Output of a DFT surrogate for materials that may not exist (not simulated directly)

- Al3CuY2 (Fmmm): ML-r2SCAN reflectance (dip in reflectance) 37.8 %
- Ir3MnTi2 (Cmmm): ML-r2SCAN reflectance (dip in reflectance) 53.1 %
- Ba8CGa28Si3 (P-4m2): ML-r2SCAN reflectance (dip in reflectance) 57.5 %
- GaRhY2 (P2_1/m): ML-r2SCAN reflectance (dip in reflectance) 42.5 %